Surrogate-model predictions

We ran ML-estimated HSE06 on Te on Ge's site next to interstitial C in diamond-cubic Ge (Fd-3m) (remark: shallow levels aren't counted) and found that its ε(+1/0) referenced to the valence band edge is 0.47 eV.
We ran ML-predicted HSE06 on an interstitial Be atom paired with P occupying one Si site at nearest-neighbour distance in 4H-SiC and found that its binding energy (positive if they attract) (P_Si(+1) + Be_i(+2) → P_Si–Be_i(+3)) is -1.1 eV.